Crystal	Space group	System	Functional	Work function [eV]
hexagonal Sc4AlSnN2 (scandium aluminum tin nitride)	P-6m2	(0001) facet	ML-DFT (PBEsol)	4.50
orthorhombic In2 Rh1 Te1	Cmcm	(170) facet	ML-r2SCAN meta-GGA	4.28
hexagonal C3 Ge1 Zr4	P63/mmc	(10-10) facet	ML-r2SCAN meta-GGA	3.41
Mn6InAg8Sn3Ru2	P63/mmc	(11-21) surface	ML-r2SCAN meta-GGA	4.29
orthorhombic Nb4W3Rh intermetallic	Pmn21	(211) facet	ML-r2SCAN meta-GGA	4.11
monoclinic Bi1 Co3 Po3 Sb1 Te4	Cm	(111) facet	ML-r2SCAN meta-GGA	4.49
monoclinic Sr8PtCu2 intermetallic	C2/m	(010) facet	ML-r2SCAN meta-GGA	2.54
orthorhombic ZrPd2 intermetallic	Immm	(001) facet	ML-r2SCAN meta-GGA	4.49